Estimated by a model fitted to DFT

Within ML-predicted r2SCAN+rVV10, copper gallium diselenide (110) [I-42d] grown on zinc germanium phosphide (101) [I-42d] is found to have a work of separation of 0.8 J m⁻². Within ML-predicted r2SCAN+rVV10, ScRh$_3$(100) [Pm-3m] grown on YPt$_2$(110) [Fd-3m] is found to have a work of separation of 3.5 J m⁻².